Surrogate-model predictions

hexagonal WS₂(0001) on a cubic CaS(100) substrate | surrogate r²SCAN+rVV10 | work of separation: 0.3 J/m²
orthorhombic Pt₂Ge₃(100) on a trigonal Hf₂N₂S(0001) substrate | surrogate r²SCAN+rVV10 (remark: this method failed a lab check: work of separation) | work of separation: 1.54 J/m²